Surrogate-model predictions

TiSe2(0001)/ScB2(10-11) stack
functional: estimated r²SCAN+rVV10
work of separation W_sep: 1.17 J/m²

ErMg(100)/Pt(110) stack
functional: estimated r²SCAN+rVV10
work of separation W_sep: 5.49 J/m²

CuScO2(11-20)/NdOCl(001) stack
functional: estimated r²SCAN+rVV10
work of separation W_sep: 0.55 J/m²

Nb5Se4(110)/TaIr3(100) stack
functional: estimated r²SCAN+rVV10
work of separation W_sep: 2.69 J/m²

PrScO3(100)/LiBr(100) stack
functional: estimated r²SCAN+rVV10
work of separation W_sep: 0.65 J/m²

TaC(100)/NaMgAs(001) stack
functional: estimated r²SCAN+rVV10
remark: this method failed a lab check: work of separation
work of separation W_sep: 0.56 J/m²

CdF2(110)/ZnGeN2(100) stack
functional: estimated r²SCAN+rVV10
work of separation W_sep: 1.77 J/m²

Ni3Sn4(100)/Ti(0001) stack
functional: estimated r²SCAN+rVV10
work of separation W_sep: 4.02 J/m²

Nb5Ge3(101)/monoclinic HfZrO4(10-2) [ferroelectric hafnia (210)] stack
functional: estimated r²SCAN+rVV10
remark: this method failed a lab check: work of separation
work of separation W_sep: 2.18 J/m²

P42/mnm CrO2(100) on Pm-3m LaMg(100)
functional: estimated r²SCAN+rVV10
work of separation W_sep: 4.18 J/m²

Ir(100)/HfMo2(111) stack
functional: estimated r²SCAN+rVV10
work of separation W_sep: 6.74 J/m²

Au(111) on IrO2(100) (rutile structure)
functional: estimated r²SCAN+rVV10
remark: this method has passed no lab check, and failed one on pairs that react
work of separation W_sep: 1.6 J/m²